Surrogate-model predictions

[estimated r²SCAN+rVV10] I4/mcm Ni2B(211) on Pm-3m Ni3Si(100): work of separation = 4.7 J m⁻²
[estimated r²SCAN+rVV10] Tl₂PtCl₆ (110) with a ZrTe (101̄0) overlayer (remark: this method failed a lab check: work of separation): work of separation = 0.2 J m⁻²
[estimated r²SCAN+rVV10] BaTe₃ (001) with a Mo (110) overlayer (remark: this method failed a lab check: work of separation): work of separation = 2.4 J m⁻²
[estimated r²SCAN+rVV10] CuGaS₂ (101) with a SrN₆ (113) overlayer: work of separation = 0.6 J m⁻²
[estimated r²SCAN+rVV10] Pmmn CuTe(001) on P4/mmm SrNb4O6(001): work of separation = 1.1 J m⁻²
[estimated r²SCAN+rVV10] Zr (0001) on a Mo-ended SrMoO₃ (001) (cubic perovskite structure) substrate (remark: this method has passed no lab check, and failed one on pairs that react): work of separation = 3.7 J m⁻²
[estimated r²SCAN+rVV10] Fd-3m Si(110) on Pnma CaTiO3(100): work of separation = 1.9 J m⁻²
[estimated r²SCAN+rVV10] Be (0001) on a B-ended ZrB₂ (0001) (aluminium diboride structure) substrate (remark: this method has passed no lab check, and failed one on pairs that react): work of separation = 4 J m⁻²
[estimated r²SCAN+rVV10] CuBSe₂ (101) with a NbRu (101) overlayer (remark: this method failed a lab check: work of separation): work of separation = 2.6 J m⁻²
[estimated r²SCAN+rVV10] V₃Ge (110) with a HoTl (111) overlayer: work of separation = 3.3 J m⁻²
[estimated r²SCAN+rVV10] Pm-3m Ni3Si(100) on R-3c Al2O3(01-12) (remark: this method failed a lab check: work of separation): work of separation = 1.9 J m⁻²
[estimated r²SCAN+rVV10] InP (100) with an orthorhombic BaTiO₃ (010) overlayer: work of separation = 0.8 J m⁻²
[estimated r²SCAN+rVV10] La(001) on TiSi2(010) (C54 structure) (remark: this method has passed no lab check, and failed one on pairs that react): work of separation = 2.8 J m⁻²
[estimated r²SCAN+rVV10] BaAg₂ (011) with a MoC (112̄0) overlayer: work of separation = 1.7 J m⁻²
[estimated r²SCAN+rVV10] I41/a BaWO4(101) on Pna21 BeSiN2(100): work of separation = 1.2 J m⁻²
[estimated r²SCAN+rVV10] Ni₃C (011̄2) with an YZn (110) overlayer: work of separation = 3.8 J m⁻²
[estimated r²SCAN+rVV10] tetragonal BaTiO₃ (100) with a TaIr₃ (111) overlayer (remark: this method failed a lab check: work of separation): work of separation = 2.1 J m⁻²
[estimated r²SCAN+rVV10] Na₂HgO₂ (001) with a cubic ZnS (100) overlayer: work of separation = 0.7 J m⁻²
[estimated r²SCAN+rVV10] YCu₅ (101̄0) with a Hf₂S (0001) overlayer: work of separation = 3.6 J m⁻²
[estimated r²SCAN+rVV10] cubic GeTe (100) with a LaPb₃ (100) overlayer (remark: this method failed a lab check: work of separation): work of separation = 1.1 J m⁻²
[estimated r²SCAN+rVV10] BeSe (110) with a RbO (011) overlayer: work of separation = 0.3 J m⁻²
[estimated r²SCAN+rVV10] P6222 TaGe2(10-11) on Pm-3m LuPd(110): work of separation = 2.8 J m⁻²
[estimated r²SCAN+rVV10] hexagonal CdSe (0001)B with an AuZn (111) overlayer (remark: this method failed a lab check: work of separation): work of separation = 1.3 J m⁻²
[estimated r²SCAN+rVV10] P63/mmc MgMoN2(10-10) on C2/c CaAl4O7(100): work of separation = 1.2 J m⁻²
[estimated r²SCAN+rVV10] CuAl₂ (211) with a Cr₂AlC (0001) overlayer: work of separation = 4.4 J m⁻²
[estimated r²SCAN+rVV10] Fddd TiGe2(001) on Fm-3m Al(111): work of separation = 2.5 J m⁻²
[estimated r²SCAN+rVV10] Ta₅B₆ (010) with a Co₂MnGa (100) overlayer: work of separation = 5.5 J m⁻²
[estimated r²SCAN+rVV10] hexagonal MoS₂ (0001) with a BaMg₂P₂ (0001) overlayer: work of separation = 0.5 J m⁻²
[estimated r²SCAN+rVV10] CsBr (100) with a NbPd₃ (001) overlayer (remark: this method failed a lab check: work of separation): work of separation = 0.6 J m⁻²
[estimated r²SCAN+rVV10] Pnma TiSi(001) on F-43m CdTe(110) (remark: this method failed a lab check: work of separation): work of separation = 1.2 J m⁻²
[estimated r²SCAN+rVV10] CuCrO₂ (11̄02) with a Cu (110) overlayer (remark: this method failed a lab check: work of separation): work of separation = 1.5 J m⁻²
[estimated r²SCAN+rVV10] K (110) on an In₂O₃ (110) (bixbyite structure) substrate (remark: this method failed a lab check: a work of adhesion's change between two substrates): work of separation = 1.3 J m⁻²